Compound; Space group; Functional; Remark; Result
InxGa1−xAs (x = 0.8125)/Al0.6875Ga0.3125As0.5625Sb0.4375 heterojunction on InP(001); -; ML-HSE06 + SOC; this method failed a lab check; conduction band lineup (Al0.6875Ga0.3125As0.5625Sb0.4375 measured from In0.8125Ga0.1875As) 1.13 eV
Sr4InOsO8; Cmmm; ML-r2SCAN and HSE06; -; electronic dielectric constant 4.12